Compound; Symmetry; System; Method; Remark; Result
cubic Ni(100) contact to tetragonal Ba4Sb2O(001); -; -; ML-r2SCAN+rVV10 with HSE06 band edges; this method failed a lab check; electron barrier -0.06 eV
Ga2Ba3O6; I4/mmm, tetragonal; -; ML-r2SCAN, averaged at 300 K, over all directions; -; mean hole mass 1.46 mₑ
AlNdS3; Pnma, orthorhombic; at T = 300 K; ML-r2SCAN meta-GGA; -; isotopically pure lattice thermal conductivity 3.3 W/(m K)
YAc3K4H16; Cc, monoclinic; -; ML-r2SCAN meta-GGA; -; static dielectric constant 10.9
Ti3Al12Ge4Pd5Rh19; I4/m; -; ML-r2SCAN meta-GGA; -; plasma frequency 3.05 eV
Y2GeO5; P1, triclinic; -; ML-r2SCAN and HSE06; -; electronic permittivity 3.39
V2Ga5–InAlAs2(001) interface; -; -; ML-r2SCAN with HSE06 band edges; this method failed a lab check; electron barrier 0.56 eV
Pt(001) deposited on Ti2N(110) (anti-rutile structure); -; -; ML-r2SCAN+rVV10; this method failed a lab check; work of separation 4.96 J/m²